Estimates, from a fitted model

# ML-estimated nanoindentation hardness [GPa]; ML-estimated heat of formation [eV per atom]
Cu3GeO4 = 4.40 -1.09
Sn2.55Ge0.45N4 = 15.4 -0.04
strontium lithium indium silicide Sr2LiInSi2 = 3.64 -0.46
lutetium selenide LuSe6 = 1.24 -0.66
K7AsS6 = 0.84 -1.20
Ge5HfSn2 = 3.41 -0.16
calcium nickel hafnium oxide CaNi3Hf4O12 = 11.7 -2.97
GdZn4B3O10 = 7.1 -2.49